Surrogate-model predictions for known or invented materials.

When Amm2 BaTiO3(100) with an I4/mmm Ba2ZnN2(110) overlayer, coincidence cell 3 is calculated with ML-r²SCAN+rVV10 (remark: this method failed a lab check), the work of separation is 2.21 J/m².
We ran ML-r²SCAN+rVV10 on P63/mmc Na3P(0001) with a Fm-3m Al(111) overlayer, coincidence cell 2 (remark: this method failed a lab check) and found that its work of separation is 0.58 J/m².